Machine-learning estimates, not calculations

cubic YB6 (110)/tetragonal BaTiO3 (210) interface
functional: surrogate r²SCAN+rVV10
remark: this method failed a lab check: work of separation
interfacial work of separation: 1.94 J/m^2

tetragonal PdHg (101)/cubic CaSe (100) interface
functional: surrogate r²SCAN+rVV10
remark: this method failed a lab check: work of separation
interfacial work of separation: 0.76 J/m^2

hexagonal NbAu2 (11-20)/cubic SrPd2 (110) interface
functional: surrogate r²SCAN+rVV10
interfacial work of separation: 2.94 J/m^2

monoclinic MnPS3 (001)/orthorhombic FeAs2 (010) interface
functional: surrogate r²SCAN+rVV10
interfacial work of separation: 0.32 J/m^2

orthorhombic Nb3B4 (001)/rhombohedral KLaTe2 (10-14) interface
functional: surrogate r²SCAN+rVV10
remark: this method failed a lab check: work of separation
interfacial work of separation: 1.31 J/m^2

cubic ThO2 (111)/tetragonal CaGeN2 (110) interface
functional: surrogate r²SCAN+rVV10
interfacial work of separation: 1.23 J/m^2

tetragonal TiAl3 (001)/cubic YRh2 (111) interface
functional: surrogate r²SCAN+rVV10
interfacial work of separation: 3.51 J/m^2

BaWO4 (101)/Pt (111) interface
functional: surrogate r²SCAN+rVV10
remark: this method failed a lab check: a work of adhesion's change between two substrates
interfacial work of separation: 0.63 J/m^2

hexagonal Mg (0001)/trigonal Sc2C (10-10) interface
functional: surrogate r²SCAN+rVV10
interfacial work of separation: 1.53 J/m^2

P63mc Ru7B3(0001) on F-43m GaP(111)B
functional: surrogate r²SCAN+rVV10
remark: this method failed a lab check: work of separation
interfacial work of separation: 3.89 J/m^2

cubic CaO (100)/rhombohedral GaGeTe (0001) interface
functional: surrogate r²SCAN+rVV10
interfacial work of separation: 0.35 J/m^2

cubic Rh (111)/tetragonal Cu2ZnGeSe4 (101) interface
functional: surrogate r²SCAN+rVV10
remark: this method failed a lab check: work of separation
interfacial work of separation: 2.49 J/m^2